# Values estimated by a neural network (not simulated directly)

ML-r2SCAN + spin-orbit coupling gives monoclinic NaYZr3GeMo3O19 (space group P21/c, no. 14) a VB spin-splitting coefficient α of 0.0000 eV Å.

ML-r2SCAN + spin-orbit coupling predicts that monoclinic C16H14Cu2Cl2Se2 (space group Pc, no. 7) has a VB spin-splitting coefficient α of 0.0992 eV Å.

ML-r2SCAN + spin-orbit coupling gives triclinic RbTlTaS3 (space group P-1, no. 2) a VB spin-splitting coefficient α of 0.0000 eV Å.

ML-r2SCAN + spin-orbit coupling gives orthorhombic PoHfO4 (space group Cmmm, no. 65) a VB spin-splitting coefficient α of 0.0000 eV Å.

ML-r2SCAN + spin-orbit coupling gives orthorhombic PbS2O5 (space group Pmmn, no. 59) a VB spin-splitting coefficient α of 0.0000 eV Å.

ML-r2SCAN + spin-orbit coupling predicts that orthorhombic BaYCuTeSe2 (space group Cmcm, no. 63) has a VB spin-splitting coefficient α of 0.0000 eV Å.

ML-r2SCAN + spin-orbit coupling gives orthorhombic RbScMgS3 (space group Cmcm, no. 63) a VB spin-splitting coefficient α of 0.0000 eV Å.

ML-r2SCAN + spin-orbit coupling predicts that C3H7BrOSn (space group P21/c) has a VB spin-splitting coefficient α of 0.0000 eV Å.

ML-r2SCAN + spin-orbit coupling gives triclinic Sr3La3GeTe10Au3Se (space group P1, no. 1) a VB spin-splitting coefficient α of 0.4867 eV Å.

ML-r2SCAN + spin-orbit coupling predicts that PtP2O7 (space group Pnnm) has a VB spin-splitting coefficient α of 0.0000 eV Å.

ML-r2SCAN + spin-orbit coupling gives trigonal LiAl(SeO4)2 (space group P-3, no. 147) a VB spin-splitting coefficient α of 0.0000 eV Å.

ML-r2SCAN + spin-orbit coupling gives C18H24K2O8Sn2 (space group P-1) a VB spin-splitting coefficient α of 0.0000 eV Å.

ML-r2SCAN + spin-orbit coupling gives orthorhombic ScTlSiSnS5 (space group P212121, no. 19) a VB spin-splitting coefficient α of 0.0758 eV Å.

ML-r2SCAN + spin-orbit coupling predicts that tetragonal Sr2YInTeS12 (space group P-421m, no. 113) has a VB spin-splitting coefficient α of 0.0761 eV Å.

ML-r2SCAN + spin-orbit coupling gives orthorhombic BaLaAuSe3 (space group Cmcm, no. 63) a VB spin-splitting coefficient α of 0.0000 eV Å.

ML-r2SCAN + spin-orbit coupling predicts that monoclinic K2LaYO4 (space group P2/m, no. 10) has a VB spin-splitting coefficient α of 0.0000 eV Å.

ML-r2SCAN + spin-orbit coupling gives orthorhombic K2ZnTe2 (space group Ibam, no. 72) a VB spin-splitting coefficient α of 0.0000 eV Å.

ML-r2SCAN + spin-orbit coupling predicts that monoclinic VOIBrCl (space group C2, no. 5) has a VB spin-splitting coefficient α of 0.3072 eV Å.

ML-r2SCAN + spin-orbit coupling predicts that C16H14CuIN2F3 (space group P-1) has a VB spin-splitting coefficient α of 0.0000 eV Å.

ML-r2SCAN + spin-orbit coupling gives tetragonal KBaNpO4 (space group I4mm, no. 107) a VB spin-splitting coefficient α of 0.1682 eV Å.

ML-r2SCAN + spin-orbit coupling predicts that orthorhombic Rb2PdSe2 (space group Immm, no. 71) has a VB spin-splitting coefficient α of 0.0000 eV Å.

ML-r2SCAN + spin-orbit coupling predicts that monoclinic Y2Ag4AsPSe8 (space group P2/m, no. 10) has a VB spin-splitting coefficient α of 0.0000 eV Å.

ML-r2SCAN + spin-orbit coupling predicts that CaZrF6 (space group Fm-3m) has a VB spin-splitting coefficient α of 0.0000 eV Å.

ML-r2SCAN + spin-orbit coupling predicts that triclinic C28H28I2N4O10Zn (space group P-1, no. 2) has a VB spin-splitting coefficient α of 0.0000 eV Å.